Surrogate-model predictions for known or invented materials.

With ML-r2SCAN+rVV10, we obtain for melt-quenched amorphous Ta2O5/B2O3/MgO-doped SiO2 (11.2 mol% Ta2O5, 6.5 mol% B2O3 and 5.9 mol% MgO) (remark: a learned potential made the glass) a gravimetric density of 3.32 g cm⁻³. Calculations on Mo4MnZnO8 (P-1) with ML-r2SCAN+U yield an average electron effective mass of 2.26 m₀. Calculations on Fe2MnRbO6 (C2/c) with ML-r2SCAN+U and HSE06 yield an electronic contribution to the dielectric constant of 4.55. Calculations on Pd4TiSr8Ba2O20 (P-1) with ML-DFT (r2SCAN) yield an isotropic average of the lattice thermal conductivity tensor at room temperature without isotopic disorder (phonon Boltzmann equation, r2SCAN meta-GGA) of 2.13 W/m-K. Calculations on melt-quenched amorphous Na2O-B2O3 (48 mol% B2O3, balance Na2O) with ML-DFT (r2SCAN) (remark: a learned potential made the glass) yield a static relative permittivity of 6.16. Calculations on melt-quenched amorphous Si0.72Zr0.28OxNy (N/(N+O) = 0.18) with ML-r2SCAN with HSE06's shift (remark: a learned potential made the glass; this method failed a lab check) yield an estimated Tauc gap energy ET of 4.48 eV. Calculations on Pd3Sn on F-terminated diamond(111) with ML-r2SCAN with HSE06 band edges (remark: this method failed a lab check) yield an electron barrier height of 0.91 eV. With ML-DFT (r2SCAN), we obtain for Ga4HgAs4S (R3m) a static relative permittivity of 15.2. With ML-DFT (r2SCAN), we obtain for AlVTa (Imma) a formation energy of -0.26 eV per atom. With ML-DFT (r2SCAN), we obtain for PdAgO2 (P2/m) an elastic shear modulus of 30.9 GPa. With ML-DFT (r2SCAN), we obtain for Si2PtAl3 (P2/m) a formation energy of -0.39 eV per atom. Calculations on WSc2MnO8 (Cmmm) (at 300 K) with ML-r2SCAN+U yield a κ_lat without phonon-isotope scattering of 12.7 W/m-K. With ML-DFT (r2SCAN), we obtain for Ga3AlMg3Li (P2/c) a formation energy of -0.12 eV per atom. With ML-DFT (r2SCAN), we obtain for the (021) surface of NiPtAl2 (P21) a γ_surf of 1.86 J/m2. With ML-r2SCAN+rVV10, we obtain for amorphous Zr80N20 oxide (remark: a learned potential made the glass) a tensile modulus of 129 GPa. Calculations on melt-quenched amorphous SnO2-ZnO-WO3 (21 mol% ZnO and 11 mol% WO3, balance SnO2) with ML-r2SCAN with HSE06's shift (remark: a learned potential made the glass; this method failed a lab check) yield an estimated Tauc gap energy ET of 2.89 eV. With ML-r2SCAN+rVV10, we obtain for monolayer MoTe2 on Sn(100) a rigid work of separation of 0.42 J/m2. With ML-DFT (r2SCAN), we obtain for a (111)-oriented surface of Be15Mg16HgO32 (I-4m2) a γ_surf of 1.57 J/m2. With ML-DFT (r2SCAN), we obtain for Ni7Zn7TaHf16Li (P21/m) an unscreened plasma frequency of 1.86 eV. Calculations on NbHoRa2O6 (P21/c) with ML-DFT (r2SCAN) yield an average electron effective mass of 0.73 m₀. With ML-r2SCAN+rVV10 with HSE06 band edges, we obtain for a rhombohedral Ni3Se2 (10-11) contact on cubic CdS (110) (remark: this method failed a lab check) an electron barrier height of 0.34 eV. With ML-hybrid DFT (HSE06), we obtain for the point defect H_i in Nb3SBr7 (P3m1) (remark: further charges may be stable) a (+/0) CTL above the VBM of 0.71 eV. With ML-r2SCAN+rVV10 with HSE06 band edges, we obtain for F-43m CdS(110) on Immm CsS(101) a band offset VBM(film) − VBM(substrate) of -0.58 eV. Calculations on TaGe12Ir3 (Pmmm) with ML-DFT (r2SCAN) yield an unscreened plasma frequency of 2.54 eV.